Estimates, from a fitted model

Columns: ML-estimated ionization energy [eV]; ML-estimated high-frequency dielectric constant; ML-estimated energy of formation [eV/atom]; ML-estimated energy gap [eV]
Y0.2Nd1.8O3 is 5.51, 3.97, -3.74, 5.0
KCdAu1.5F1.5C6N6 is 7.84, 2.68, -0.05, 4.1
Rb9In6As2I27Cl6 is 6.33, 3.94, -1.06, 2.1
LaAsSe is 4.71, 13.0, -1.71, 0.77
N2Sn0.63Zn1.37 is 5.67, 6.3, -0.14, 1.4
Tl4(ZrSe5)3 is 5.22, 8.9, -0.78, 1.1
monoclinic NI (P2_1/c) is 6.35, 5.8, 0.57, 2.1
LiAg3Se2 is 5.26, 8.6, -0.44, 0.8